Estimated by a model fitted to DFT

3C-SiC (F4̄3m), Sc diffusing interstitially, q = +3 / ML-estimated r2SCAN / migration barrier: 2.87 eV
zinc-blende ZnSe (F4̄3m), Ga diffusing interstitially, q = +3 / surrogate r2SCAN / migration barrier: 1.22 eV